SnPtRhMg (#119) was studied in ML-DFT (r2SCAN), where its elastic shear modulus equals 68 GPa. Within ML-DFT (r2SCAN), MgGa₂O₄ (magnesium gallate) (#148) is found to have an average lattice thermal conductivity κL at 300 K without isotope scattering (Boltzmann transport equation, r2SCAN) of 11 W/m·K. Within ML-DFT (r2SCAN), Ti₃Y₂Ge (#166) is found to have a bulk modulus B of 78 GPa. Within ML-hybrid DFT (HSE06), the (230) facet of cation-ordered wurtzite WZn₃N₄ (from the bulk band edges) is found to have an E_vac − E_VBM of 6.2 eV. NiBe₂SiSe₄ (#82) was studied in ML-hybrid DFT (HSE06), where its predicted band-gap energy equals 1.7 eV. Sb_Te in Cd₂OTe (#122) was studied in an ML model of the study of a defect (r2SCAN, against HSE06's band edges) (remark: further charges may be stable), where its defect formation enthalpy at mid-gap EF under the growth conditions most favourable to the defect equals 0.9 eV. Within ML-r2SCAN+U and HSE06, Co₄V₂PO₁₂ (#9) is found to have a high-frequency relative permittivity of 4.6. Sm₂ZnTePdO₆ (#146) was studied in ML-DFT (r2SCAN), where its static dielectric constant equals 23. Sc₃YLi₄Se₈ (#147) (at a temperature of 300 K) was studied in ML-r2SCAN+rVV10, where its lattice thermal conductivity κ_pure of isotopically pure material equals 2.5 W/m·K. amorphous Si85Zn15 oxide was studied in ML-r2SCAN+rVV10 (remark: a learned potential made the glass), where its density ρ equals 2.5 g/cc. Within ML-DFT (r2SCAN), the (101̄4) facet of NbHoC₂ (#166) is found to have a workfunction of 3.8 eV. Within ML-DFT (r2SCAN), Nb and Al on each other's sites in NbAlO₃ (#194) (charge: 0) is found to have an energy cost of swapping two nearby atoms of 2.8 eV. Within ML-DFT (r2SCAN), diamond (110) with a LaIr₅ overlayer is found to have an interfacial energy of 3.7 J/m^2. the orthorhombic Ca₂Ga₂O₅ (010)/ScAsO₄ (100) (I4₁/amd) heterointerface was studied in ML-r2SCAN+rVV10 with HSE06 band edges, where its VBM of the film relative to the substrate equals 1.5 eV. Al0.125Ga0.875As0.8125P0.1875/ZnS0.125Se0.5Te0.375 on In0.125Ga0.875Sb(001) was studied in ML-HSE06 with spin–orbit coupling (remark: this method failed a lab check), where its CBM of the second layer relative to the first layer equals 0.5 eV. Within ML-r2SCAN with hybrid band edges, amorphous Al0.5Ga0.5O0.91N0.39 on Ge (remark: a learned potential made the glass; this method failed a lab check) is found to have a CBM of the insulator relative to the semiconductor of 1.1 eV.